Machine-learning estimates, not calculations

compound; theory; remark; result
cubic tantalum nitride (100) on a tetragonal pentamolybdenum trisilicide (101) substrate; ML-estimated r2SCAN+rVV10; -; work of separation per unit area 3.2 J/m²
I4/mmm TiH2(101) on Cmcm BaZnOS(110); ML-estimated r2SCAN+rVV10; this method failed a lab check: work of separation; work of separation per unit area 1.4 J/m²
cubic TmMg(100) on a monoclinic yttrium tantalate (001) substrate; ML-estimated r2SCAN+rVV10; this method failed a lab check: work of separation; work of separation per unit area 2.2 J/m²
Pm-3m SrMg(110) on P4/nmm NaMgAs(101); ML-estimated r2SCAN+rVV10; this method failed a lab check: work of separation; work of separation per unit area 0.8 J/m²
hcp lutetium(10-10) on a cubic cobalt disilicide (110) substrate; ML-estimated r2SCAN+rVV10; -; work of separation per unit area 3.7 J/m²
Fm-3m NbN(100) on R-3m B(01-12); ML-estimated r2SCAN+rVV10; this method failed a lab check: work of separation; work of separation per unit area 2.6 J/m²
trigonal silicon ditelluride (0001) on an orthorhombic Ca3GeO(110) substrate; ML-estimated r2SCAN+rVV10; this method failed a lab check: work of separation; work of separation per unit area 1.4 J/m²
Fm-3m DyH2(111) on P6222 NbSi2(10-10); ML-estimated r2SCAN+rVV10; -; work of separation per unit area 2.3 J/m²
cubic rhodium silicide (100) on an orthorhombic aluminum tantalate (010) substrate; ML-estimated r2SCAN+rVV10; this method failed a lab check: work of separation; work of separation per unit area 1.5 J/m²
cubic germanium(100) on an orthorhombic strontium bismuth tantalate (100) substrate; ML-estimated r2SCAN+rVV10; -; work of separation per unit area 1.3 J/m²
cubic potassium chloride (100) on a cubic cadmium telluride (100) substrate; ML-estimated r2SCAN+rVV10; -; work of separation per unit area 0.3 J/m²
tetragonal Hf5Te4(110) on an orthorhombic BaAg2(011) substrate; ML-estimated r2SCAN+rVV10; -; work of separation per unit area 0.9 J/m²
cubic HfRu(110) on a trigonal Co2AlSi2(11-20) substrate; ML-estimated r2SCAN+rVV10; -; work of separation per unit area 4.3 J/m²
MAX-phase Ti2AlN(0001) on a stannite Cu2CdSnTe4(001) substrate; ML-estimated r2SCAN+rVV10; this method failed a lab check: work of separation; work of separation per unit area 2.7 J/m²
fcc platinum(111) on a tetragonal titanium diantimonide (110) substrate; ML-estimated r2SCAN+rVV10; -; work of separation per unit area 3.8 J/m²
Pm-3m HoRh(110) on P63/mmc Re(0001); ML-estimated r2SCAN+rVV10; -; work of separation per unit area 3.7 J/m²
I4/mmm Pa(110) on P-62m TaN(11-20); ML-estimated r2SCAN+rVV10; -; work of separation per unit area 4.5 J/m²
cubic Laves phase NdPt2(110) on a cubic yttrium dodecaboride (110) substrate; ML-estimated r2SCAN+rVV10; -; work of separation per unit area 4.2 J/m²
B20 PdGa(100) on a tetragonal Ta4N5(001) substrate; ML-estimated r2SCAN+rVV10; -; work of separation per unit area 1.8 J/m²
cubic SrTl(110) on an orthorhombic Sr3As4(010) substrate; ML-estimated r2SCAN+rVV10; this method failed a lab check: work of separation; work of separation per unit area 1 J/m²
Pm-3m LaPd3(110) on P-3m1 Ag2F(01-11); ML-estimated r2SCAN+rVV10; -; work of separation per unit area 2.3 J/m²
orthorhombic dicobalt silicide (001) on a rhombohedral bismuth selenide (0001) substrate; ML-estimated r2SCAN+rVV10; this method failed a lab check: work of separation; work of separation per unit area 1.4 J/m²
hexagonal hafnium diboride (10-11) on a monoclinic indium tantalate (110) substrate; ML-estimated r2SCAN+rVV10; this method failed a lab check: work of separation; work of separation per unit area 2.1 J/m²
cubic cobalt disilicide (111) on a fcc gold(100) substrate; ML-estimated r2SCAN+rVV10; -; work of separation per unit area 2.6 J/m²
Fm-3m K2S(111) on Pmc21 AlGaN2(010) [wurtzite (10-10)]; ML-estimated r2SCAN+rVV10; -; work of separation per unit area 0.7 J/m²
cubic yttrium hexaboride (110) on a CrB-type nickel monoboride (111) substrate; ML-estimated r2SCAN+rVV10; -; work of separation per unit area 2.6 J/m²
hexagonal titanium diboride (10-12) on a cubic SrMg(110) substrate; ML-estimated r2SCAN+rVV10; -; work of separation per unit area 2.2 J/m²
silver(111)/W5Si3-type pentatungsten trisilicide (101) interface; ML-estimated r2SCAN+rVV10; this method has passed no lab check, and failed one on pairs that react; interface separation energy 2.5 J/m²
tetragonal zinc cyanamide (110) on a trigonal calcium magnesium nitride (10-11) substrate; ML-estimated r2SCAN+rVV10; -; work of separation per unit area 1 J/m²
cubic strontium selenide (100) on a cubic strontium titanate (100) substrate; ML-estimated r2SCAN+rVV10; -; work of separation per unit area 0.7 J/m²
CuZn(110) on HfSi(111) (FeB structure); ML-estimated r2SCAN+rVV10; this method has passed no lab check, and failed one on pairs that react; interface separation energy 2.6 J/m²
orthorhombic nickel germanide (101) on a hexagonal zinc(0001) substrate; ML-estimated r2SCAN+rVV10; -; work of separation per unit area 2 J/m²